Estimated by a model fitted to DFT

With estimated r2SCAN+rVV10, we obtain for hexagonal close-packed Os(0001)/cubic GaAs(100) (remark: this method failed a lab check: work of separation) a work of separation (WoS) of 3.05 J m⁻².